Crystal  Space group  Method  Estimated band gap [eV]
Ba2CaAg3Sb4  P-4m2  ML-HSE06  0.0
Nb$_3$U$_2$ZrCaS$_{11}$  C2  ML-HSE06  0.7